Estimates for ideal, clean interfaces

estimated r2SCAN+rVV10 predicts that I4/mcm CuAl2(211) on F-43m SiC(100) (remark: this method failed a lab check: work of separation) has an interface separation energy of 4.18 J/m^2.
estimated r2SCAN+rVV10 gives Mo(110) on Ca-ended CaTiO3(010) (orthorhombic perovskite structure) (remark: this method failed a lab check: a work of adhesion's change between two substrates) a work of interfacial separation per unit area of 1.36 J/m^2.
estimated r2SCAN+rVV10 predicts that cubic SrTl(100) on top of cubic ThN(100) has an interface separation energy of 1.39 J/m^2.
estimated r2SCAN+rVV10 predicts that tetragonal VNi$_{3}$(001) on top of tetragonal Ti$_{5}$Se$_{4}$(110) has an interface separation energy of 2.28 J/m^2.
estimated r2SCAN+rVV10 gives rhombohedral Ni$_{3}$Se$_{2}$(01$\bar{1}$2) on top of hexagonal NbSi$_{2}$(10$\bar{1}$0) an interface separation energy of 2.05 J/m^2.
estimated r2SCAN+rVV10 gives hexagonal MoP(10$\bar{1}$0) on top of cubic Cu(111) an interface separation energy of 2.95 J/m^2.
estimated r2SCAN+rVV10 predicts that tetragonal MgSb$_{2}$O$_{6}$(101) on top of monoclinic HfO$_{2}$(10$\bar{1}$) has an interface separation energy of 1.51 J/m^2.
estimated r2SCAN+rVV10 predicts that orthorhombic V$_{2}$B$_{3}$(010) on top of orthorhombic V$_{6}$Si$_{5}$(110) has an interface separation energy of 4.55 J/m^2.